ML-r²SCAN predicts that monoclinic Ag<sub>5</sub>Ni<sub>8</sub>Ga<sub>4</sub>Ti<sub>5</sub> (C2/m, #12) has an interband imaginary permittivity ε″ at 2 eV of 24.5.

ML-r²SCAN predicts that tetragonal Zn<sub>5</sub>Fe<sub>4</sub>Co (P4/mmm, #123) has an interband imaginary permittivity ε″ at 2 eV of 17.1.

ML-r²SCAN gives strontium copper cobalt nitride (Sr2CuCoN2) (Pmmm) an interband imaginary permittivity ε″ at 2 eV of 6.47.

ML-r²SCAN predicts that tetragonal Al<sub>2</sub>CuLu (P4/nmm, #129) has an interband imaginary permittivity ε″ at 2 eV of 19.7.

ML-r²SCAN predicts that samarium nickel gallium germanide (Sm2NiGa9Ge2) (P4/nmm) has an interband imaginary permittivity ε″ at 2 eV of 30.7.

ML-r²SCAN predicts that MgNiRhSi2 (P4/nmm) has an interband imaginary permittivity ε″ at 2 eV of 19.7.

ML-r²SCAN gives RhPt5P (P4/mmm) an interband imaginary permittivity ε″ at 2 eV of 23.3.

ML-r²SCAN predicts that Sc5Sb4Te (I4/mmm) has an interband imaginary permittivity ε″ at 2 eV of 13.5.